Properties predicted by machine learning for known or invented materials

Mg2GeO4 (Pnma), interstitial H by ML-r2SCAN, against HSE06's band edges -> depth ΔE of the deepest defect level from the closer of Ec and Ev 1.21 eV
Rh2AlGe (Cmcm) by ML-r²SCAN -> reflectivity at 650 nm 47.1 %
Ge5As2Te8 (C2/m) by ML-r2SCAN+rVV10 -> R_min at the reflectivity dip 69.6 %
NdBe5FeSi3B12 (P-6m2) by ML-r²SCAN -> electrical resistivity times electron MFP 33.9 ×10⁻¹⁶ Ω m²
Tl4CeNp3S8 (R-3m) by ML-r2SCAN+rVV10 -> ΔE to next CB (same spin) 0.02 eV
NiMnP2O7 (C2) by ML-r2SCAN+U shifted to the HSE06 gap -> refractive index at a wavelength of 589 nm 1.73
Sc4ZrGa3 (R-3m) by ML-r²SCAN -> longitudinal sound velocity 5.24 km s⁻¹
Ca5La7Sn3BiIr2 (I4/mcm), neutral Bi vacancy by ML-r²SCAN -> vacancy-induced change in total magnetic moment 0.001 μB
Al2ZnBi3H6Cl11 (P1) by ML-r2SCAN+rVV10 shifted to the HSE06 gap -> birefringence at 589 nm 0.083
AgBiMgBr6 (P-31c) by ML-r2SCAN with spin–orbit coupling -> Eg (r2SCAN+SOC) 1.97 eV
Ti2AgSb3 (P-4m2) by ML-r²SCAN -> bulk modulus 90 GPa
Rh2MnGa (Fm-3m) by ML-r²SCAN -> d(log moment)/d(log volume) 0.43
HfPdF2 (Pmmn) by ML-r²SCAN -> interband imaginary permittivity ε″ at 0.5 eV 3.06
Sc2HfRu3 (P4/mmm) by ML-r²SCAN -> hyperbolic window width 0.000 eV
SbO(PaO4) (C2/c), temp. 300 K by ML-r²SCAN -> Λ_median of heat-carrying phonons 31.2 nm
V2Sn24H30BrClO6 (P-1) by ML-r2SCAN+rVV10 shifted to the HSE06 gap -> birefringence at 589 nm 0.33
Sr4TeSeO2 (P21/c) by ML-r2SCAN+rVV10 shifted to the HSE06 gap -> direct absorption onset at α = 1 μm⁻¹ 3.07 eV
Pt2Ni6Si (C2/m) by ML-r²SCAN -> volume-normalised absorption cross-section of a small spherical particle in water over 400–700 nm 15.9 μm²/μm³
SnPuAg2Br8 (P2) by ML-r2SCAN+rVV10 -> energy offset of the second conduction band from the first 0.13 eV
BaRh2Ge2 (Cmcm) by ML-r²SCAN -> elastic stiffness C44 31.7 GPa
Pmn21 Cu2ZnSiS4(010) on P4/nmm BaHfN2(001) by ML-r2SCAN+rVV10 -> shortest nearest-neighbour distance across the interface 2.97 Å
K3SiF7 (P4/mbm) by ML-r²SCAN -> average sound speed v_avg 2.80 km s⁻¹
Wadsley–Roth TiNb2O7 by ML-HSE -> electronic contribution to the polarizability 17.6 Å³ per formula unit
glassy Ta25.6Al4.2O70.2 by ML-r2SCAN with HSE06's shift (remark: a learned potential made the glass; this method failed a lab check) -> refractive index (633 nm) 2.036